Estimated by a model fitted to DFT

Q: What does ML-predicted r²SCAN+rVV10 give for a Cmcm ZrSi2(001)/I4/mmm MoSi2(001) junction?
A: The work per unit area to separate the interface into two free surfaces is 2.56 J/m2.

Q: What does ML-predicted r²SCAN+rVV10 give for a Pnma PtGe(001)/Pnma ZrGe(110) junction?
A: The work per unit area to separate the interface into two free surfaces is 2.19 J/m2.

Q: What does ML-predicted r²SCAN+rVV10 give for a P21/m MoTe2(001)/P63/mmc MnSb(10-11) junction?
A: The work per unit area to separate the interface into two free surfaces is 0.74 J/m2.

Q: What does ML-predicted r²SCAN+rVV10 give for an I4/mmm Mn3Ga(001)/P-6m2 GaSe(0001) junction (remark: this method failed a lab check: work of separation)?
A: The work per unit area to separate the interface into two free surfaces is 0.94 J/m2.

Task: estimate the ML-predicted r²SCAN+rVV10 result for AlPO4(10−12) covered by Al3Sc(111) (remark: this method failed a lab check: a work of adhesion's change between two substrates).
Answer: reversible work per unit area to separate the interface into two free surfaces 0.79 J/m2

Task: estimate the ML-predicted r²SCAN+rVV10 result for I41/amd WB(112) on Fm-3m BaO(100) (remark: this method failed a lab check: work of separation).
Answer: work per unit area to separate the interface into two free surfaces 1.35 J/m2

Task: estimate the ML-predicted r²SCAN+rVV10 result for a Fm-3m Ba2MgWO6(111)/R-3 CaPtF6(01-12) junction.
Answer: work per unit area to separate the interface into two free surfaces 0.85 J/m2

Q: What does ML-predicted r²SCAN+rVV10 give for a R-3m Bi(01-12)/P3121 GaPO4(10-12) junction (remark: this method failed a lab check: work of separation)?
A: The work per unit area to separate the interface into two free surfaces is 0.77 J/m2.

Q: What does ML-predicted r²SCAN+rVV10 give for a P-3m1 PtTe2(0001)/P21/m TiS3(001) junction (remark: this method failed a lab check: work of separation)?
A: The work per unit area to separate the interface into two free surfaces is 0.35 J/m2.

Q: What does ML-predicted r²SCAN+rVV10 give for a R-3m CsICl2(01-12)/C2/c Ta2O5(100) junction?
A: The work per unit area to separate the interface into two free surfaces is 0.34 J/m2.

Q: What does ML-predicted r²SCAN+rVV10 give for a P63/mmc Mo2GaC(0001)/Pnma YAlO3(110) junction (remark: this method failed a lab check: work of separation)?
A: The work per unit area to separate the interface into two free surfaces is 1.83 J/m2.

Task: estimate the ML-predicted r²SCAN+rVV10 result for Cu(001) on CoSi2(111) (fluorite structure) (remark: this method has passed no lab check, and failed one on pairs that react).
Answer: reversible work per unit area to separate the interface into two free surfaces 3.27 J/m2